Surrogate-model predictions

Compound & Symmetry & System & Functional & Remark & Result \\
\hline
θ-Al2O3 & - & N on interstitial sites in charge state +3 & ML-HSE06 & - & migration energy 1.29 eV \\
4H-SiC & - & Pt_Si-Mn_i pair & ML-predicted HSE06 & shallow levels aren't counted & ε(-1/-2) referenced to the valence band edge 2.74 eV \\
m-HfO2 & - & single B atom replacing Hf with an extra N atom between lattice sites as its nearest neighbour & surrogate HSE06 & - & neutral-state association energy 3.67 eV \\
wurtzite AlN & P63mc & In_Al-Mg_Al complex & ML-estimated HSE06 & - & charge-neutral pair binding energy 0 eV \\
hafnon, HfSiO4 & - & F-on-O substitution immediately neighbouring Ba substituting for Si & surrogate HSE06 & - & binding energy (positive if they attract) (Ba_Si(-2) + F_O(-1) → Ba_Si–F_O(-3)) 0.4 eV \\
wurtzite GaN & P63mc & boron at a gallium site paired with a silicon atom occupying a nitrogen site & ML-HSE06 & - & stabilization energy of the pair in B_Ga(0) + Si_N(+3) → B_Ga–Si_N(+3) 2.49 eV \\